Estimates, from a fitted model

Columns: ML-estimated C11 [GPa]; ML-estimated formation enthalpy [eV/atom]
Cu0.95Au0.05 177 -0.01
Au0.6La0.4N 194 -0.40
Ti0.06V0.94 220 -0.04
LiNiCl3 51 -1.44
SiAs2S5 23.1 -0.40
Fe4Ge0.01O0.99 (Pm-3m, No. 221) 209 -0.39
TbSb12Re4 173 -0.13
Ca2.99Al0.04Fe1.96Zn0.01Si3O12 286 -2.99
GdRh2B2Si (I4/mmm, No. 139) 280 -0.79
ScCrF6 171 -3.58
C4Cr2K6O16S 78 -1.98
SrCl0.9I0.1F 89 -3.55
Ru0.94Al2.06 323 -0.68
AgCuPd2 190 -0.10
CsZnF3 (cesium trifluorozincate) 81 -2.86
Rb3FeF6 61 -2.89
OsFeV 392 -0.14
LuGa2SiNi2 (I4/mmm, No. 139) 207 -0.64
Tb0.95Dy0.05 68 -0.07
Pr2S2Se 113 -2.42
Fe0.9025Ti0.0475O 235 -1.55
Sb0.95N0.05 87 0.04
Mn2.43Fe0.47Ca0.1104Sr0.0096Al1.98Si3O12 307 -2.93
Mg3MnGa8Si6 (P-62m, No. 189) 131 -0.10